{"formula": "Ti1 Zn2", "sg": "R-3m, rhombohedral", "xc": "ML-r2SCAN meta-GGA", "phonon-limited resistivity at 300 K [μΩ cm]": 31}